Surrogate-model predictions

Zn(0001)/N-terminated Ta2N(11−21) by ML-predicted r²SCAN+rVV10 (remark: this method has passed no lab check, and failed one on pairs that react) -> separation work 1.4 J/m^2
BeSe(100) (F-43m)/SiC(110) (F-43m) interface by ML-predicted r²SCAN+rVV10 -> ideal work of separation (W_sep) 1.3 J/m^2
YAlO3(100) (Pnma)/LiTa3O8(110) (C2/c) interface by ML-predicted r²SCAN+rVV10 -> ideal work of separation (W_sep) 1 J/m^2
Zr(10-10) (P6_3/mmc)/KTbS2(0001) (R-3m) interface by ML-predicted r²SCAN+rVV10 (remark: this method failed a lab check: work of separation) -> ideal work of separation (W_sep) 0.4 J/m^2
Er(10-10) (P6_3/mmc)/ZrSiS(001) (P4/nmm) interface by ML-predicted r²SCAN+rVV10 -> ideal work of separation (W_sep) 2.1 J/m^2
P-4m2 InGaAs2(100) [zincblende (110)] on Imma NiFe2O4(100) [spinel (110)] by ML-predicted r²SCAN+rVV10 -> ideal work of separation (W_sep) 1.5 J/m^2
Zr3Te(101) (I-4)/ZrB2(0001) (P6/mmm) interface by ML-predicted r²SCAN+rVV10 -> ideal work of separation (W_sep) 4.9 J/m^2
Bi(0001) on Ta-ended TaN(10−11) (tungsten carbide structure) by ML-predicted r²SCAN+rVV10 (remark: this method has passed no lab check, and failed one on pairs that react) -> separation work 1.6 J/m^2
Os(0001) (P6_3/mmc)/TaSi2(10-10) (P6_422) interface by ML-predicted r²SCAN+rVV10 -> ideal work of separation (W_sep) 4.1 J/m^2
K(110)/CaTiO3(100) by ML-predicted r²SCAN+rVV10 (remark: this method failed a lab check: a work of adhesion's change between two substrates) -> separation work 0.7 J/m^2
Co2Si(100) (Pnma)/Nb3Al2C(100) (P4_132) interface by ML-predicted r²SCAN+rVV10 -> ideal work of separation (W_sep) 5.4 J/m^2
Nb4O5(100) (P4_2/nmc)/CsICl2(11-20) (R-3m) interface by ML-predicted r²SCAN+rVV10 (remark: this method failed a lab check: work of separation) -> ideal work of separation (W_sep) 2 J/m^2
Cu(100) (Fm-3m)/Pt2Si(101) (I4/mmm) interface by ML-predicted r²SCAN+rVV10 -> ideal work of separation (W_sep) 2.9 J/m^2
Hf5Te4(110) (I4/m)/Os(0001) (P6_3/mmc) interface by ML-predicted r²SCAN+rVV10 -> ideal work of separation (W_sep) 2.6 J/m^2
CuAl(001) (C2/m)/KPrS2(10-14) (R-3m) interface by ML-predicted r²SCAN+rVV10 (remark: this method failed a lab check: work of separation) -> ideal work of separation (W_sep) 1 J/m^2
Pm-3m LaPb3(111) on C2/m NbAs2(10-1) by ML-predicted r²SCAN+rVV10 -> ideal work of separation (W_sep) 1.2 J/m^2